Output of a DFT surrogate:

Calculations on PdBi2/single-layer ZrSe2 with ML-r2SCAN+rVV10 yield an unrelaxed W_sep of 0.5 J/m².

Calculations on VN(100)/single-layer SnS with ML-r2SCAN+rVV10 yield an unrelaxed W_sep of 0.7 J/m².

Calculations on Os(0001)/single-layer Sb2Te3 with ML-r2SCAN+rVV10 yield an unrelaxed W_sep of 2.0 J/m².

With ML-r2SCAN+rVV10, we obtain for monolayer PbI2 on Cu(110) an unrelaxed W_sep of 0.5 J/m².

Calculations on monolayer ZrNCl on AuIn2(111) with ML-r2SCAN+rVV10 yield an unrelaxed W_sep of 0.3 J/m².

Calculations on Ru(10-10)/single-layer PbI2 with ML-r2SCAN+rVV10 yield an unrelaxed W_sep of 1.0 J/m².

With ML-r2SCAN+rVV10, we obtain for VS2/single-layer ZrS2 an unrelaxed W_sep of 0.3 J/m².

With ML-r2SCAN+rVV10, we obtain for monolayer GeS on Ag(100) an unrelaxed W_sep of 0.8 J/m².

Calculations on In(001)/single-layer TiS3 with ML-r2SCAN+rVV10 yield an unrelaxed W_sep of 0.5 J/m².

Calculations on Pb(100)/single-layer α-In2Se3 (octahedral In down) with ML-r2SCAN+rVV10 yield an unrelaxed W_sep of 0.5 J/m².

Calculations on monolayer MoS2 on TiSe2 with ML-r2SCAN+rVV10 yield an unrelaxed W_sep of 0.3 J/m².

With ML-r2SCAN+rVV10, we obtain for NbS2/single-layer ZrSe2 an unrelaxed W_sep of 0.3 J/m².

Calculations on Ti2CCl2/single-layer WSi2N4 with ML-r2SCAN+rVV10 yield an unrelaxed W_sep of 0.3 J/m².

With ML-r2SCAN+rVV10, we obtain for Ru(10-11)/single-layer antimonene an unrelaxed W_sep of 2.8 J/m².

Calculations on monolayer PtTe2 on Ru(0001) with ML-r2SCAN+rVV10 yield an unrelaxed W_sep of 1.9 J/m².

Calculations on Ta(110)/single-layer SnSe2 with ML-r2SCAN+rVV10 yield an unrelaxed W_sep of 6.9 J/m².